Rough figures, taken from calculations and perturbed at random

- 4H-silicon carbide (P6₃mc, no. 186), pair made of Mg replacing Si and Al replacing Si: approximate HSE06 transition level above valence band (-1/-2) 0.71 eV
- HfZrO4 (Pc), N on O's site next to Ti on Hf's site, an ordered alloy: approximate HSE06 binding energy (positive if they attract) (N_O(-1) + Ti_Hf(-1) → N_O–Ti_Hf(-2)) -0.43 eV
- alpha-alumina (R3̄c, no. 167), pair made of Ti replacing Al and Mg replacing Al: approximate HSE06 binding energy (positive if they attract) (Fermi level at the conduction band's bottom) -0.27 eV
- wurtzite gallium nitride, migration of the Fe interstitial, singly positive, unpaired electrons: 3: approximate r2SCAN migration barrier (within the (0 0 1) plane) 0.19 eV
- c-indium oxide, pair made of N replacing O and F replacing O: approximate HSE06 binding energy (positive if they attract) (F_O(+1) + N_O(+2) → F_O–N_O(+3)) -1.05 eV
- monoclinic hafnium oxide (P2₁/c, no. 14), pair made of Y replacing Hf and Sc replacing Hf: approximate HSE06 (remark: the host may rearrange around Sc_Hf–Y_Hf(+1); the host may rearrange around Sc_Hf(+1)) binding energy (positive if they attract) (Sc_Hf(+1) + Y_Hf(0) → Sc_Hf–Y_Hf(+1)) 1.22 eV
- hafnon (hafnium silicate), pair made of the H interstitial and N replacing O: approximate HSE06 (remark: N_O–H_i(-2) is lower with its parts further apart) binding energy (positive if they attract) (Fermi level at the conduction band's bottom) -0.46 eV
- m-zirconia, pair made of Y replacing Zr and Sc replacing Zr: approximate HSE06 (remark: the host may rearrange around Sc_Zr–Y_Zr(0)) binding energy (positive if they attract) (between neutral defects) 0.9 eV
- diamond cubic Si (Fd-3m), Ga on Si's site next to Pt on Si's site: approximate HSE06 binding energy (positive if they attract) (Ga_Si(-1) + Pt_Si(+2) → Ga_Si–Pt_Si(+1)) 1.41 eV
- quartz (silica) (P3₂21, no. 154), pair made of C replacing Si and C replacing O: approximate HSE06 (remark: C_O–C_Si(+4) may not be converged; the host may rearrange around C_O–C_Si(+4)) binding energy (positive if they attract) (Fermi level at the valence band's top) 2.94 eV
- 2H-aluminum nitride, pair made of an Al vacancy and Y replacing Al: approximate HSE06 (remark: Y_Al–v_Al(+1) can rearrange into a lower defect; Y_Al–v_Al can rearrange into a lower defect; the host may rearrange around Y_Al–v_Al(+1)) transition level above valence band (+1/0) 1.15 eV
- hexagonal La2O3 (P-3m1), Al on La's site next to a vacancy of La: approximate HSE06 (remark: the host may rearrange around Al_La–v_La(0); Al_La–v_La can rearrange into a lower defect; the host may rearrange around v_La(0)) binding energy (positive if they attract) (between neutral defects) 0.68 eV
- rutile titanium dioxide (P4₂/mnm, no. 136), pair made of Nb replacing Ti and Mg replacing Ti: approximate HSE06 (remark: sensitive to the host's soft mode) binding energy (positive if they attract) (Fermi level at mid-gap) -0.07 eV
- rutile germanium dioxide (P4₂/mnm, no. 136), pair made of N replacing O and As replacing Ge: approximate HSE06 (remark: As_Ge–N_O(+4) has rearranged away from the named sites; As_Ge–N_O(+4) may not be converged) binding energy (positive if they attract) (As_Ge(+1) + N_O(+3) → As_Ge–N_O(+4)) -0.28 eV
- cubic boron nitride, C replacing N: approximate HSE06 transition level below conduction band (0/-1) 4.39 eV
- β-gallium oxide, pair made of S replacing O and Hf replacing Ga: approximate HSE06 (remark: Hf_Ga–S_O(+5) may not be converged; the host may rearrange around Hf_Ga–S_O(+5)) transition level above valence band (+5/+3) 0.14 eV